## CeZr7O16 in P1
ML-r²SCAN results
conduction-band effective mass: 47 mₑ